{"formula": "orthorhombic La2Y4In3Ga3O18", "sg": "I222", "xc": "ML-r2SCAN", "effective mass (holes) [m0]": 3.15}
{"formula": "trigonal BaMnAlO6", "sg": "P312", "xc": "ML-r²SCAN+U", "effective mass (holes) [m0]": 3.5}
{"formula": "monoclinic In2CoS3", "sg": "P21/m", "xc": "an ML model of a calculation of effective masses (r²SCAN on HSE06's structure, without spin-orbit coupling)", "mean hole effective mass mh* [m0]": 1.31}
{"formula": "Tl2ReIBr5", "sg": "I4mm", "xc": "ML-r²SCAN+rVV10", "effective mass (holes) [m0]": 1.75}